Calculated results with some random noise added

Q: What does approximate r²SCAN give for In migration by the interstitial mechanism in Ga2O3 [C2/m] (β-phase, charge +3) (remark: In r2SCAN a form with the displaced host atom further from the guest, or the host further rearranged, lies up to 0.2 eV below the lowest compact form)?
A: The migration barrier along [0 1 0] is 1.01 eV.

Q: What does approximate r²SCAN give for copper hopping between interstitial positions in tetragonal zirconia (doubly positive, unpaired electrons: 1) (remark: r2SCAN's barrier changed by +0.36 eV from the smaller supercell to the larger, so it may not be converged in the cell's size; With this defect the whole of the smaller supercell can distort from the tetragonal structure, and fall in r2SCAN by 0.7 eV; The lowest form's or the saddle's largest moves, in the smaller cell and then in HSE06, add up to over 0.8 Å, so HSE06's value is less sure)?
A: The 3D migration barrier is 1.66 eV.